{"formula": "a-SiO2 with a Co3Al overlayer", "xc": "ML-r2SCAN", "remark": "a learned potential made the glass; this method failed a lab check", "effective work function of the metal on the dielectric [eV]": 4.11}
{"formula": "Ga22.6Hf8.9Sn5.6O62.9 glass", "xc": "ML-r²SCAN+rVV10", "remark": "a learned potential made the glass", "ρ [g/cm3]": 6.61}
{"formula": "InC2", "sg": "P-6m2", "case": "neutral C vacancy defect, C-rich limit", "xc": "ML-r2SCAN", "formation energy [eV]": 2.71}
{"formula": "GaGeS glass (atomic ratio Ga:Ge:S = 16:18:66)", "xc": "an ML model of a learned potential", "ρ [g/cm3]": 2.77}
{"formula": "Si19.8Al11.2Sr6.3O62.7 glass", "xc": "ML-r²SCAN with HSE06's shift", "remark": "a learned potential made the glass; this method failed a lab check", "predicted E_Tauc [eV]": 6.45}
{"formula": "Al0.125Ga0.875As0.8125Sb0.1875/InGaAs (In content 50%) interface, (110) orientation, at the in-plane lattice constant of In0.045Ga0.955As", "xc": "ML-HSE06 + spin-orbit coupling", "remark": "this method failed a lab check", "VBO (Al0.125Ga0.875As0.8125Sb0.1875 − In0.5Ga0.5As) [eV]": 0.01}
{"formula": "HfMg(001) surface", "sg": "P21/m", "xc": "ML-r2SCAN", "surface energy per unit area [J/m^2]": 0.89}
{"formula": "amorphous Si47Y41La12 oxide", "xc": "ML-r2SCAN", "remark": "a learned potential made the glass", "predicted band gap Eg including band-tail states [eV]": 4.56}
{"formula": "Re3PbI11", "sg": "P2/c", "xc": "ML-r²SCAN+rVV10", "formation energy per atom [eV per atom]": -0.20}
{"formula": "PdGa", "sg": "Pm-3m", "case": "pair of Ga_Pd and Pd_Ga antisite defects, charge: 0", "xc": "ML-r2SCAN", "defect formation energy E_form of a closely spaced antisite pair [eV]": 1.42}
{"formula": "KLaGeS4", "sg": "P21", "xc": "ML-GW (G₀W₀@r²SCAN)", "predicted band gap Eg [eV]": 4.29}
{"formula": "Rb3NaCr2O8", "sg": "P-3m1", "xc": "ML-r2SCAN", "K0 [GPa]": 31.6}